Calculated results with some random noise added

α-quartz SiO2 (P3221), B on Si's site next to interstitial F; approximate HSE06 (remark: B_Si–F_i can rearrange into a lower defect; F_i can rearrange into a lower defect); complex binding energy, B_Si(-1) + F_i(0) → B_Si–F_i(-1): 0.74 eV